- Fe5Ga6 (Cmmm): ML-DFT-r2SCAN ωp 3.35 eV
- PtPd2Cr2 (P4/mbm): ML-DFT-r2SCAN predicted bandgap 0.00 eV
- GaNiSr2 (P2_1/m): ML-DFT-PBEsol bulk modulus 32.2 GPa
- ordered PrAs0.8P0.2 (I4/m): ML-DFT-r2SCAN G 49 GPa
- In0.125Ga0.875As0.25Sb0.75/In0.5Al0.5As0.5Sb0.5 interface on a (001) InP substrate: ML-HSE06+SOC (remark: this method failed a lab check) hole barrier from In0.125Ga0.875As0.25Sb0.75 into In0.5Al0.5As0.5Sb0.5 0.39 eV
- amorphous zirconium phosphorus oxide (P/(Zr+P) = 0.13): ML-r²SCAN+rVV10 (remark: a learned potential made the glass) mass density 5.07 g/cc
- Al6F19 (P1): ML-DFT-r2SCAN hole effective mass mh* 16.8 m0
- Hg (I4/mmm), dilute Bi impurity: ML-DFT-r2SCAN enthalpy of dissolution of the solute from its elemental form 0.29 eV
- C12H8FeN2 (P21/m), (100) surface: ML-r²SCAN+rVV10 surface formation energy 0.13 J/m²
- Nd4AlZn2 (Imma): ML-r²SCAN+rVV10 bulk modulus 51.5 GPa
- La3Y5O12 (Ia-3d): ML-HSE06+D3 (remark: without LO-TO splitting) highest-frequency Γ mode without LO–TO splitting 654 cm^-1
- interface between ErGa3 and AlGaN2(000-1): ML-DFT-r2SCAN interfacial energy 0.83 J/m²